Estimates from a network trained on simulations for real and hypothetical materials (not first-principles results):

formula	symmetry	system	functional	remark	result
CsGa3Th3Te3	Fm-3m	-	ML-HSE06	-	estimated band gap 0.00 eV
orthorhombic Pr3As3Ir2S7	Pnma, #62	-	ML-r²SCAN	-	formation energy -1.36 eV/atom
cubic Nd3Au3Sb4	I-43d, #220	-	ML-r²SCAN	4f levels left out	estimated band gap 0.72 eV
monoclinic HfSc2Pd3Au12	Pm, #6	-	ML-r²SCAN	-	plasma frequency 3.94 eV
monoclinic ZnTiO3	C2/c, #15	neutral vacant oxygen site, O-rich	ML-r²SCAN	-	formation energy 4.95 eV
C4H7NO2S	P212121	-	ML-HSE06	-	estimated band gap 5.43 eV
rhombohedral RbKGa2H8	R-3, #148	-	ML-r²SCAN	-	estimated band gap 5.58 eV
junction between Zn0.375Mg0.625S0.5Te0.5 and zinc selenide, strained to InP (110)	-	-	ML-HSE06 + spin-orbit coupling	this method failed a lab check	electron barrier from the first layer into the second -0.72 eV
aluminum(100) contact to 1L MoSi2N4	-	-	ML-r2SCAN+rVV10 with HSE06 band edges	this method failed a lab check	electron barrier 0.65 eV
amorphous Ca35Te65	-	-	ML-r2SCAN+rVV10	a learned potential made the glass	Young's modulus 29.4 GPa
monoclinic RbCO2F	P2_1/c, #14	-	ML-r2SCAN and HSE06	-	static dielectric constant 4.60
film of nickel monoaluminide on aluminum phosphide (001)	-	-	ML-r²SCAN	-	interface energy 1.38 J/m²
CuAuO2	C2/m	-	ML-r²SCAN	-	formation energy -0.41 eV/atom
B14H9BrN2	P21	-	ML-r2SCAN+rVV10	-	bulk modulus 12.0 GPa
amorphous Ge21Si15Te59Se5 (at.%)	-	-	ML-r2SCAN+rVV10	a learned potential made the glass	Young's modulus 19.7 GPa
Cs5RbCl6	C2/m	-	ML-HSE06	-	electronic permittivity 2.34
Fm-3m KCl(100) on F-43m BN(100)	-	-	ML-r2SCAN+rVV10 with HSE06 band edges	-	valence offset (film less substrate) -2.39 eV
amorphous As66La15Y14Sr5 oxide	-	-	an ML model of a learned potential	-	density 4.36 g/cm³
monoclinic SiTe2S6(100) surface	C2/m, #12	from the bulk band edges	ML-HSE06	-	ionization potential 6.02 eV
orthorhombic Na4Cu2Te2S	Cmcm, #63	-	ML-HSE06	-	estimated band gap 2.18 eV
monoclinic C4H10N8NiS2	C2/c, #15	-	ML-r2SCAN+rVV10 and HSE06	-	static dielectric constant 4.64
I4/mcm Hf2Ge(211) on Pm-3m RuAl(100)	-	-	ML-r2SCAN+rVV10	this method failed a lab check	work of separation 5.64 J/m²
rhombohedral AcIClF	R3m, #160	-	ML-r2SCAN+rVV10	-	hole mass 1.82 m_e
monoclinic MnSO3·3H2O	-	-	ML-r2SCAN+U	-	electron effective mass 6.4 m_e
titanium nitride (110) contact to 1L tungsten disulfide	-	-	ML-r2SCAN+rVV10	-	unrelaxed work of separation 1.10 J/m²
monoclinic Cd5ZnO6	C2/m, #12	interstitial hafnium atom	an ML model of the study of a defect (r2SCAN, against HSE06's band edges)	further charges may be stable	defect's formation energy in mid-gap, under the growth that favours it -0.76 eV
zirconia/V3Pd interface	-	-	ML-r²SCAN	a learned potential made the glass	unrelaxed work of separation 3.07 J/m²
cubic Ra2LaAsO6	Fm-3m, #225	-	ML-r²SCAN	-	static dielectric constant 23.1
P63/mmc TaS2(0001) on Pnnm FeP2(001)	-	-	ML-r2SCAN+rVV10 with HSE06 band edges	this method failed a lab check	electron barrier 0.60 eV
cubic Mn3B7O13Cl	-	-	ML-r2SCAN+U	without LO-TO splitting	highest zone-center phonon 1234 cm-1
trigonal Er2NBr2(20-21) surface	P-3m1, #164	-	ML-r²SCAN	-	work function 3.13 eV
antifluorite Mg2Si	-	titanium atom occupying a magnesium lattice site	ML-HSE06	further charges may be stable	transition level above valence band (+1/0) 0.34 eV